Estimated by a model fitted to DFT

ML-estimated HSE06 hybrid DFT run on monoclinic hafnia (space group P2_1/c, #14), bromine-for-oxygen substitution complexed with a carbon-for-oxygen substitution (Br(O)–C(O)) (remark: shallow levels aren't counted) finished: transition level ε(+7/+5) measured from the VBM = 1.85 eV